# ML estimates for possibly hypothetical materials (not simulated directly)

AuBiS in P4/nmm, No. 129 | ML-r2SCAN+rVV10 | R at λ = 550 nm: 54 %
CoAl2Se4 in P-42m | ML-r2SCAN+rVV10 | longitudinal wave speed cL: 4.4 km s⁻¹
magnesium orthotellurate (Mg3TeO6) in I4/mcm, No. 140, (1 0 1) face | ML-DFT-r2SCAN | estimated surface electronic gap: 2.9 eV
RbNbO(Si2O7) in P2_1/c, No. 14, T = 300 K | ML-r2SCAN+U | c-axis phonon thermal conductivity kph: 0.9 W/m·K
ZrU6Cu5Sb8 in Amm2 | ML-DFT-r2SCAN | minimum unscreened plasma energy over polarizations: 1.0 eV
Y3O3S in R-3, No. 148 | ML-DFT-r2SCAN | ionic dielectric constant: 8
Rb2K2CaBi2 in R-3m, No. 166 | ML-r2SCAN shifted to the HSE06 gap+SOC | ideal solar conversion efficiency of a 0.5 micron thick PV cell without phonon-assisted absorption: 11 %
RbNiAsF6 in P3, No. 143 | ML-r2SCAN+U | crystal density: 3.7 g/cm^3
Ni3Tc4Ga2 in C2/m, No. 12 | ML-DFT-r2SCAN | elastic constant C33: 376 GPa
CaMg3Cd7Se11 in P4_12_12, No. 92 | ML-r2SCAN+rVV10 and r2SCAN | largest shear piezoelectric strain coefficient: 3 pC/N
Y6SnSi2Se3 in C2/m, No. 12 | ML-r2SCAN+rVV10 | shear-wave speed cs: 2.9 km s⁻¹
Cs2CoIr4As3 in P-4m2, No. 115 | ML-DFT-r2SCAN | DOS at the Fermi level (SOC included): 0.41 per eV per atom
SnGd2I2 in P-3m1 | ML-r2SCAN+rVV10 | estimated SOC-corrected band gap: 0.0 eV
Sr2Al2GeO7 in P2_1, No. 4 | ML-DFT-r2SCAN | longitudinal wave speed cL: 6.4 km s⁻¹
Na2Pd3Sb5 in Cmc2_1, No. 36 | ML-DFT-r2SCAN | magnetic moment: 0.00 μ_B/atom
Ba2GaSbO6 in C2/m, (001) surface | ML-DFT-r2SCAN | average surface stress (fxx + fyy)/2 (positive in tension): -0.5 N/m